Machine-learning estimates, not calculations

wurtzite AlN (P63mc), As at a N site paired with Si substituting for Al by surrogate HSE06 (remark: shallow levels aren't counted) → transition level above valence band (+2/+1) 0.59 eV
Si2N2O (Cmc21), Li on Si's site next to interstitial Cu by ML-estimated HSE06 → binding energy at E_F = mid-gap 3.34 eV
m-HfO2, nearest-neighbor pair of a vacancy on the hafnium site and oxygen on the hafnium site by ML-estimated HSE06 (remark: shallow levels aren't counted) → +1/0 transition level relative to the CBM (downward) 4.39 eV
rutile SnO2 (P42/mnm), substitutional silicon on the tin sublattice paired with a vacancy on the oxygen site by ML-estimated HSE06 → neutral-state association energy 0.13 eV
SiGe, ordered as zinc blende (the real alloy is random), first-neighbour pair formed by the H interstitial and Se substituting for Si by ML-estimated HSE06 → binding energy at E_F = the conduction band's bottom 0.43 eV
tetragonal SrTiO3, single Re atom replacing Ti and an interstitial Li atom on neighbouring sites by surrogate HSE06 → neutral-state association energy 0.09 eV
Si, 0 state of Al atom at an interstitial site, diamond-cubic by surrogate r2SCAN → migration barrier 1.34 eV
bixbyite In2O3, C on the In sublattice next to Ga at a site normally held by In by ML-HSE06 (remark: shallow levels aren't counted) → +2/+1 ionization level above the VBM 0.63 eV
α-Al2O3, nearest-neighbour configuration of one Cl atom in place of a host O atom and the K_Al substitutional defect by ML-estimated HSE06 → complex binding energy for total charge 0 1.5 eV
HfSiO4 (I41/amd), complex of a Ga atom occupying a Si site and Nb replacing a Hf atom by ML-predicted HSE06 → fixed-charge binding energy for Ga_Si(-1) + Nb_Hf(0) → Ga_Si–Nb_Hf(-1) 0.2 eV
beta-Ga2O3 (C2/m), nearest-neighbour pair of Be at a site normally held by Ga and the As-on-O substitution by estimated HSE06 (remark: shallow levels aren't counted) → -1/-2 charge-state transition energy above the VBM 3.4 eV
crystalline InGaZnO4, with Ga and Zn ordered in rows, nearest-neighbour configuration of a vacancy on the Zn sublattice and Y on the Zn sublattice by ML-estimated HSE06 → pair binding energy (Y_Zn(+1) + v_Zn(+1) → Y_Zn–v_Zn(+2)) -0.09 eV
Y3Al5O12 (Ia-3d), La on interstitial sites carrying total charge +3, garnet by ML-estimated r2SCAN → long-range migration barrier 1.53 eV
4H-SiC, Al on C's site next to Cu on C's site by ML-estimated HSE06 (remark: shallow levels aren't counted) → transition level above valence band (0/-1) 1.59 eV
m-ZrO2, 1NN complex of P at a site normally held by O with the Li_i defect by ML-estimated HSE06 (remark: shallow levels aren't counted) → distance of the +4/0 level below the conduction band 2.87 eV
fluorite CeO2, single Cl atom replacing O directly beside Ni at an interstitial site by ML-estimated HSE06 (remark: shallow levels aren't counted) → position of the +3/+2 level above the VBM 2.04 eV